Estimates from a network trained on simulations

KRaUO4 (I4mm), U–K antisite pair, charge: 0 | ML-r2SCAN | formation energy of a close antisite pair 3.80 eV
Fm-3m Ag(100)/Immm Na2PtO2(001) contact | ML-r2SCAN+rVV10 with HSE06 band edges (remark: this method failed a lab check) | Schottky barrier Φn 2.17 eV
PbSn2S5 (Pnma) | ML-r2SCAN+rVV10 | incompressibility 31.7 GPa
monolayer PtS2 on Mo(100) | ML-r2SCAN+rVV10 | energy per unit area to separate the interface into unrelaxed slabs 4.59 J m⁻²
ZrTi3S6 (P-31c) | ML-HSE06 | estimated bandgap energy 0.00 eV
CoAsS3 (Pnma), at 300 K | ML-r2SCAN | kL (no isotope scattering) 4.4 W/(m·K)
β-Al0.75Ga1.25O3/β-AlGaO3 on β-In0.25Ga1.75O3(010) | an ML model of a dielectric-dependent hybrid with spin–orbit coupling (remark: this method failed a lab check) | hole barrier from the first layer into the second layer 0.03 eV
SrC6F (P63/mmc) | ML-r2SCAN | estimated bandgap energy 0.00 eV